Surrogate-model predictions

ML-estimated HSE06 predicts that iron at an interstitial site neighboring the vacancy in C (Fd-3m, No. 227) (remark: shallow levels aren't counted) has a (0/+) thermodynamic transition level above the valence band edge of 1.6 eV.

ML-predicted HSE06 predicts that nickel at an interstitial site neighboring sulfur substituting for oxygen in hexagonal La2O3 (remark: shallow levels aren't counted) has a (2+/4+) thermodynamic transition level above the valence band edge of 1.74 eV.

surrogate HSE06 gives chromium at an interstitial site neighboring tungsten substituting for hafnium in ferroelectric orthorhombic HfO2 (remark: shallow levels aren't counted) a (3+/4+) thermodynamic transition level above the valence band edge of 2.58 eV.

ML-HSE06 predicts that In on Si's site next to Zn on Si's site in diamond cubic Si (Fd-3m) (remark: shallow levels aren't counted) has a (0/+) thermodynamic transition level above the valence band edge of 0.01 eV.

estimated HSE06 gives tellurium substituting for oxygen neighboring arsenic substituting for zirconium in HfZrO4 (Pc, No. 7) (ordered alloy phase) (remark: shallow levels aren't counted) a (5-/3-) thermodynamic transition level above the valence band edge of 5.53 eV.

surrogate HSE06 predicts that a substitutional copper atom neighboring a substitutional aluminum atom in Ge (remark: shallow levels aren't counted) has a (-/0) thermodynamic transition level above the valence band edge of 0.03 eV.

ML-predicted HSE06 predicts that chromium at an interstitial site neighboring a vacant carbon site in 4H-SiC (P6_3mc, No. 186) (remark: shallow levels aren't counted) has a (-/0) thermodynamic transition level above the valence band edge of 2.47 eV.

surrogate HSE06 gives titanium substituting for gallium neighboring strontium substituting for gallium in beta-Ga2O3 (C2/m, No. 12) (remark: shallow levels aren't counted) a (-/0) thermodynamic transition level above the valence band edge of 4.17 eV.